Machine-learning estimates, not calculations

| crystal | functional | remark | result |
|---|---|---|---|
| P63/mmc C(0001) on R-3m Bi(01-12) | ML-estimated r²SCAN+rVV10 | - | work of separation (WoS) 0.26 J m-2 |
| film of Y3Ge5 (001) on vanadium nitride (100) | ML-estimated r²SCAN+rVV10 | - | work of separation (WoS) 1.5 J m-2 |
| film of tetragonal molybdenum dioxide (100) on ruthenium aluminide (111) | ML-estimated r²SCAN+rVV10 | - | work of separation (WoS) 2.5 J m-2 |
| film of PtCoO2 (11-20) on SrHg (110) | ML-estimated r²SCAN+rVV10 | - | work of separation (WoS) 2.28 J m-2 |
| film of lead (100) on CoGa3 (100) | ML-estimated r²SCAN+rVV10 | - | work of separation (WoS) 1.25 J m-2 |
| film of Ir3Si (001) on Ta3Al2C (100) | ML-estimated r²SCAN+rVV10 | - | work of separation (WoS) 6.1 J m-2 |
| R-3m PdCoO2(01-12) on I4/mmm MoSi2(001) | ML-estimated r²SCAN+rVV10 | - | work of separation (WoS) 2.91 J m-2 |
| film of LuIr2 (111) on KNdTe2 (0001) | ML-estimated r²SCAN+rVV10 | this method failed a lab check: work of separation | work of separation (WoS) 0.76 J m-2 |
| film of TmAu (110) on Co2FeAl (111) | ML-estimated r²SCAN+rVV10 | - | work of separation (WoS) 3.47 J m-2 |
| Pm-3m TiRu(100) on R-3m TlBiS2(0001) | ML-estimated r²SCAN+rVV10 | this method failed a lab check: work of separation | work of separation (WoS) 1.08 J m-2 |
| film of molybdenum (110) on silver gallium telluride (110) | ML-estimated r²SCAN+rVV10 | this method failed a lab check: work of separation | work of separation (WoS) 2.22 J m-2 |
| film of ditungsten boride (101) on rhenium (10-10) | ML-estimated r²SCAN+rVV10 | - | work of separation (WoS) 6.21 J m-2 |
| film of yttrium diboride (11-20) on niobium diantimonide (001) | ML-estimated r²SCAN+rVV10 | - | work of separation (WoS) 2.8 J m-2 |
| film of dirhodium phosphide (111) on arsenic telluride (100) | ML-estimated r²SCAN+rVV10 | this method failed a lab check: work of separation | work of separation (WoS) 1.01 J m-2 |
| P63/mmc Ru(10-11) on Pnma IrSi(101) | ML-estimated r²SCAN+rVV10 | - | work of separation (WoS) 4.85 J m-2 |
| Cmcm ZrGe2(001) on Pnnm OsAs2(010) | ML-estimated r²SCAN+rVV10 | this method failed a lab check: work of separation | work of separation (WoS) 1.93 J m-2 |
| nickel (111)/CrB-type niobium monoboride (111) interface | ML-estimated r²SCAN+rVV10 | this method has passed no lab check, and failed one on pairs that react | interfacial cleavage energy 4.63 J m-2 |
| film of silver (100) on Zr5Al3C (0001) | ML-estimated r²SCAN+rVV10 | - | work of separation (WoS) 2.57 J m-2 |
| film of NaErS2 (0001) on yttrium oxyfluoride (0001) | ML-estimated r²SCAN+rVV10 | - | work of separation (WoS) 0.31 J m-2 |
| film of PtSn (10-11) on PaAs (100) | ML-estimated r²SCAN+rVV10 | - | work of separation (WoS) 2.38 J m-2 |
| iron (110)/rutile-type tin dioxide (101) interface | ML-estimated r²SCAN+rVV10 | this method failed a lab check: a work of adhesion's change between two substrates | interfacial cleavage energy 2.9 J m-2 |
| film of LaCu2 (0001) on silver aluminum telluride (110) | ML-estimated r²SCAN+rVV10 | this method failed a lab check: work of separation | work of separation (WoS) 1.46 J m-2 |
| scandium (0001)/rock salt-type calcium oxide (001) interface | ML-estimated r²SCAN+rVV10 | this method failed a lab check: a work of adhesion's change between two substrates | interfacial cleavage energy 1.07 J m-2 |
| hafnium (0001)/rock salt-type strontium oxide (001) interface | ML-estimated r²SCAN+rVV10 | this method failed a lab check: a work of adhesion's change between two substrates | interfacial cleavage energy 1.28 J m-2 |
| Pm-3m Cu3Au(100) on P63mc InN(11-20) | ML-estimated r²SCAN+rVV10 | this method failed a lab check: work of separation | work of separation (WoS) 2.24 J m-2 |
| film of zirconium monotelluride (10-11) on magnesium bismuthate (100) | ML-estimated r²SCAN+rVV10 | this method failed a lab check: work of separation | work of separation (WoS) 5.87 J m-2 |
| film of holmium (0001) on aluminum (110) | ML-estimated r²SCAN+rVV10 | - | work of separation (WoS) 2.79 J m-2 |
| film of LaMg (110) on beryllium telluride (110) | ML-estimated r²SCAN+rVV10 | this method failed a lab check: work of separation | work of separation (WoS) 1.31 J m-2 |
| film of titanium diselenide (0001) on trimolybdenum silicide (111) | ML-estimated r²SCAN+rVV10 | - | work of separation (WoS) 2.09 J m-2 |
| film of Pt3Si (10-1) on lanthanum copper oxysulfide (102) | ML-estimated r²SCAN+rVV10 | this method failed a lab check: work of separation | work of separation (WoS) 1.56 J m-2 |
| film of tantalum (100) on nickel carbide (10-14) | ML-estimated r²SCAN+rVV10 | - | work of separation (WoS) 5.35 J m-2 |
| I4/mmm Pa(110) on F-43m CdSe(110) | ML-estimated r²SCAN+rVV10 | this method failed a lab check: work of separation | work of separation (WoS) 2.03 J m-2 |